Predictions of a model fitted to DFT for known or invented materials:

GaHg₂CuTe₄ (I-42m); ML-r2SCAN+rVV10; isochoric specific heat at 298 K 0.186 J/(g K)
Na2ZnSiSe2S2 (P63/mmc); ML-DFT (r2SCAN); isochoric specific heat at 298 K 0.503 J/(g K)
AuAlF6 (R-3); ML-DFT (r2SCAN); isochoric specific heat at 298 K 0.474 J/(g K)
BaCa2S3 (R-3m); ML-DFT (r2SCAN); isochoric specific heat at 298 K 0.446 J/(g K)
Sc2CoIrO6 (P21/c); ML-r2SCAN+U; isochoric specific heat at 298 K 0.437 J/(g K)
La₁₂OCl₃₄ (Pm); ML-DFT (r2SCAN); isochoric specific heat at 298 K 0.383 J/(g K)
W₂Ca₃O₉ (Pnma); ML-DFT (r2SCAN); isochoric specific heat at 298 K 0.422 J/(g K)
GaGdSr₂GeO₇ (P-42₁m); ML-DFT (r2SCAN); isochoric specific heat at 298 K 0.407 J/(g K)